Estimates, from a fitted model

For each compound: ML-estimated band-gap energy [eV]; ML-estimated polycrystalline shear modulus [GPa]
Li2Mn3CoS8, 0.80 27.5
Cs2S0.1Te0.9, 3.21 5.4
Sb2Te2.95Se0.05 (R-3m), 0.26 18.3
Ba4LiAuO8, 2.44 34.3
LaTl2P2Te1.05S5.95, 2.32 13.6
ScTa2Sb3Pb2O16, 3.50 70
CsAuBr4, 1.90 4.68
Ba0.2Pb0.8SbO2Br, 2.84 20.5
KCaCd3Sb3, 0.52 12.9
Cs2Pt3SeS6, 1.38 13.5
Bi2Se1.4Te1.6, 0.22 19.3
Cs0.85Ba0.15TlF3, 3.92 11.3
Cs3Nb2SbSe11, 1.39 9.0
Cs2NaNdBr6, 5.16 8.6
Ga6CoHg3Se13, 1.70 21.3
Ni0.3N0.7, 1.53 85
Ca0.6Zn0.4Cl2, 6.49 10.7
Nd0.24Gd2.76Si5N9O, 4.08 95
As3Cu3S2Se18, 1.48 11.1
Tb0.2Eu0.8Mn2O5, 1.34 80
Ba2GdInS5, 2.90 26.1
C0.99Ru0.01, 4.67 451
LiPS2O9, 8.11 18.7
CsBaPO4, 6.89 21.5
Nb(AgTe)3, 1.15 11.9
Mn0.05Cu0.95Hg3S2Cl4, 1.88 10.7
HgAg2(PS3)2, 2.25 13.0
Cu2ZnSn0.83Si0.17S4, 1.65 30.7
BiSeI0.75Br0.25, 1.28 11.4
HSrN (F-43m), 2.66 27.3
Se5S, 1.98 9.4
K2As0.2P2.8H7O9 (P-1), 7.32 10.3